Estimates, from a fitted model

# ML-estimated coefficient of linear thermal expansion [ppm/K]; ML-estimated θ_D [K]; ML-estimated thermal conductivity k [W/(m K)]; ML-estimated formation enthalpy [eV/atom]; ML-estimated highest Γ-point phonon frequency [meV]
CuH6BrS2 (space group C2/c): 23.0, 228, 1.1, -0.30, 318
Na3Cu4Se4: 30.0, 228, 1.3, -0.65, 26.9
Ti0.84Zr0.16 (space group P63/mmc): 8.0, 351, 16, -0.04, 28.5
CaCu3Ti3.9Fe0.1O12: 9.5, 634, 3.2, -2.58, 93.9
Pd$_3$V$_2$S$_2$ (space group I2$_1$3): 12.6, 263, 1.8, -0.64, 47.4
BiHf$_2$RbO$_6$: 6.6, 380, 1.9, -2.85, 94.7
Sn0.81Cd0.19Te: 21.1, 189, 1.7, -0.32, 8.40
GdZr$_2$KO$_6$: 7.6, 518, 2.7, -3.55, 96.3
V$_2$Mg$_2$H$_4$O$_9$: 12.2, 506, 3.3, -2.11, 304
PO$_2$: 22.8, 350, 5.0, -2.17, 166
Cr$_{0.93}$Mn$_{0.07}$: 8.3, 593, 24, 0.06, 42.0
Au0.98Zr0.02: 15.2, 162, 140, -0.03, 19.4
Zr$_6$Si$_2$B: 8.7, 420, 20, -0.77, 57.0
FeSn3BiMo18S25: 12.1, 272, 1.9, -0.68, 53.6
PbHf$_3$O$_8$: 5.6, 384, 4.3, -3.10, 92.3
SmN$_2$: 11.5, 409, 9, -1.06, 147
FeAs4: 11.2, 429, 5.6, -0.18, 42.1
LaBe$_{3.25}$Si$_{9.75}$: 8.6, 541, 26, -0.13, 67.5
Li2GeV: 18.0, 403, 6.8, -0.33, 51.6
Ti6AlSiN4 (space group P63/mmc): 9.6, 718, 7.2, -1.50, 75.3
GaPt5Se: 10.9, 226, 8, -0.33, 27.5
Bi2S0.39O2.61: 17.0, 204, 1.2, -1.18, 74.4
Ag$_4$NaS$_4$: 25.6, 177, 1.0, -0.32, 43.5
BeLa$_{0.75}$Al$_{1.25}$O$_4$: 8.9, 653, 4.9, -3.48, 115